Approximate values from a learned model for real and hypothetical materials

ML-r2SCAN gives Fe4SnSi (P4/mmm) a hydrostatic bulk modulus of 139 GPa.

ML-r2SCAN+rVV10 gives YbPo (Fm-3m) a hydrostatic bulk modulus of 39 GPa.